Predictions of a model fitted to DFT.

Q: What does ML-r²SCAN+U give for Ni3V2Ca2Sr3O10 in P3m1, No. 156?
A: The estimated energy band gap is 0.58 eV.

Q: What does ML-r²SCAN and r²SCAN+rVV10 give for ordered LaAu3Se2.5S3.5 in R-3m, No. 166?
A: The high-frequency dielectric constant ε_∞ is 8.4.

Q: What does ML-r²SCAN with HSE06 band edges give for nitrogen replacing oxygen in BiGaSr4Sb2O12 in P-1, No. 2 (optimal growth conditions for forming the defect) (remark: further charges may be stable)?
A: The energy of defect formation with the Fermi level at the gap centre is 3.08 eV.

Task: estimate the ML-r²SCAN with HSE06's shift result for amorphous Al65Zr20Hf15 oxide (remark: a learned potential made the glass; this method failed a lab check).
Answer: estimated E_Tauc 5.57 eV

Q: What does ML-r²SCAN+rVV10 give for amorphous HfO2-Ta2O5-ZrO2 (molar ratio 78.2:11.7:10.1) (remark: a learned potential made the glass)?
A: The density ρ is 8.85 g/cm^3.

Q: What does ML-r²SCAN give for AuRb3H6 in I4/mmm, No. 139?
A: The ε(0) is 6.8.

Q: What does ML-r²SCAN+D3 give for amorphous Te38S27Ge26Al9 (remark: a learned potential made the glass)?
A: The E_form is -0.22 eV atom⁻¹.

Task: estimate the ML-HSE06 with spin–orbit coupling result for the Ge0.875Sn0.125/Si0.71875Ge0.1875Sn0.09375 heterojunction, pseudomorphic on Ge0.96875Sn0.03125(001) (remark: this method failed a lab check).
Answer: ΔE_c (second layer relative to the first layer) -0.30 eV

Q: What does ML-r²SCAN+rVV10 give for GeSiBr in P-3m1, No. 164?
A: The hole effective mass is 0.50 mₑ.

Q: What does an ML model of the study of a defect (r²SCAN, against HSE06's band edges) give for an interstitial carbon atom in Sn2Ag3Ge3P6 in I-43m, No. 217 (remark: further charges may be stable)?
A: The defect formation energy for a midgap Fermi level, minimized over the allowed atomic chemical potentials is 3.58 eV.

Task: estimate the ML-r²SCAN result for Mn2U2C3 (001) in C2/m, No. 12.
Answer: surface formation energy 1.77 J m-2

Q: What does ML-r²SCAN give for Mn2Sb3Rh in P-3m1, No. 164?
A: The estimated energy band gap is 0.00 eV.

Q: What does an ML model of the study of a defect (r²SCAN+rVV10, against HSE06's band edges) give for copper replacing magnesium in ordered Mg0.75Cd0.25Se in P-43m, No. 215 (remark: further charges may be stable)?
A: The defect formation energy for a midgap Fermi level, minimized over the allowed atomic chemical potentials is 0.59 eV.

Q: What does ML-DD-RSH-CAM give for Ge on Li's site in Li4Ge5O12 in P-1 (remark: further charges may be stable)?
A: The ε(+/0) − E_v is 6.33 eV.

Task: estimate the ML-r²SCAN result for amorphous Al78Si13K9 oxide (remark: a learned potential made the glass).
Answer: zero-frequency dielectric constant 7.49

Q: What does ML-r²SCAN+rVV10 give for In2SnTe6 in C2/c?
A: The effective mass of electrons is 0.68 mₑ.